# Machine-learning estimates for materials that may not exist (not calculations)

- R-3c PrAlO3 (01-12) grown on I-42d ZnGeAs2 (110): ML-r²SCAN+rVV10 (remark: this method failed a lab check) work of separation 1.46 J/m²
- monoclinic BaB2O4 (No. 15): ML-r²SCAN0 electronic permittivity 2.55
- ZnSe (F-43m), Li on Zn's site, in the growth that favours it most: ML-r²SCAN with HSE06 band edges (remark: further charges may be stable) formation energy with Fermi level in mid gap -0.07 eV
- In0.4375Ga0.5625As0.3125P0.6875/In0.25Al0.5625Ga0.1875P interface on AlAs0.125P0.875(001): ML-HSE06+SOC (remark: this method failed a lab check) electron barrier from the first layer into the second -0.14 eV